# Properties predicted by machine learning for materials that may not exist

ML-r2SCAN+rVV10 with HSE06 band edges run on triclinic Rb₄Sb₂P₆Se₁₈ (#2), missing P atom, at the defect's most favorable μ limit (remark: further charges may be stable) finished: formation energy with Fermi level in mid gap = 1.17 eV
ML-r2SCAN meta-GGA run on PtRu/amorphous ZrO₂ interface, interfacial oxygen 7 nm⁻² (remark: a learned potential made the glass; this method failed a lab check) finished: effective work function = 5.92 eV
ML-r2SCAN meta-GGA run on triclinic C₇H₁₄NNaO₉P₂ (#2) finished: electronic permittivity by r2SCAN = 2.56
ML-r2SCAN meta-GGA run on monoclinic Sc₂Ba₃P₄ (#15), (101̄) face finished: surface energy = 0.58 J/m2
ML-r2SCAN+rVV10 run on CuZn(110) on Al-ended Ti2AlN(0001) (211 MAX structure) (remark: this method failed a lab check) finished: work of separation = 2.78 J/m²
ML-r2SCAN+rVV10 with HSE06 band edges run on hexagonal NbSe₂(0001)/tetragonal SnO₂(110) Schottky contact (remark: this method failed a lab check) finished: electron barrier = -0.01 eV
ML-r2SCAN meta-GGA run on orthorhombic Pt₃Co₃Zn₃V₂Al₆ (#25) finished: bulk modulus = 156 GPa
ML-PBE0 run on monoclinic ZrRbF₅ (#14) finished: static dielectric constant = 8.3
ML-r2SCAN meta-GGA run on cubic Pt₆Ti₂H (#225) finished: bulk modulus = 245 GPa
ML-r2SCAN meta-GGA run on antiperovskite InNi₃C finished: plasma frequency = 4.25 eV
ML-r2SCAN meta-GGA run on tetragonal Co₇Ga₁₇TiMg₄ (#139) finished: bulk modulus = 106 GPa
ML-r2SCAN with hybrid band edges run on amorphous Nb0.9Dy0.1O1.75N0.44 on InAs (remark: a learned potential made the glass; this method failed a lab check; 4f levels left out) finished: electron barrier = 1.73 eV